Output of a DFT surrogate for materials that may not exist (not first-principles results)

According to ML-r2SCAN+rVV10, the GeTe bilayer (remark: this method failed a lab check) has an ideal work of separation of 0.343 J/m².
At the ML-r2SCAN+U level, Co7Mo3Na5O27Sb3 (space group P3m1, #156) shows a hole effective mass of 10.5 m₀.